Estimates, from a fitted model

Columns: ML-estimated thermal conductivity [W m⁻¹ K⁻¹]; ML-estimated atomic volume [Å³]; ML-estimated characteristic Debye temperature [kelvin]
RbAlTe2 1.12 36.0 144
In₂Ru 4.33 18.75 315
Na6SmScSe3S3 1.36 23.8 280
AgLaSe₂ (No. 122) 0.87 25.6 212
Na3Zn2S4 1.70 20.8 307
CuIn₀.₅Zr₁.₅S₄ 1.55 20.5 291
I4/m BaEu2Se4 1.20 28.2 196
CrSnTe₃ 1.20 28.8 181
Y₀.₂₂Zr₀.₇₈O₁.₉₁ 2.14 12.06 559
CsCaP 1.51 34.0 198
Al₄Ag₃BiMo₆O₂₇ 1.46 14.08 347
Cs₃LiGdPb₃Cl₁₃ 0.355 31.4 151
Yb₃Gd₅O₁₂ 3.78 14.77 377
Na₂LiZn₃Sb₂As 1.49 22.0 231
Cs₀.₅Rb₀.₅I 0.92 48.2 116
Na12DySbTe5O16 1.21 15.91 307
Hg(InO₂)₂ 6.7 13.67 296
Ta₅Se₂ (No. 139) 8.8 18.56 245
Mg₂PdO₄ 8.2 10.75 546
SrSbPbS₃F 0.72 23.8 211
Pd₀.₉Pt₀.₁ 63 14.81 273
CaMo₂O₇ 2.63 15.20 305
Mg₄S₇ 4.46 18.98 445
MgSi0.99Ti0.01N2Yb0.02O0.03 18.1 10.80 859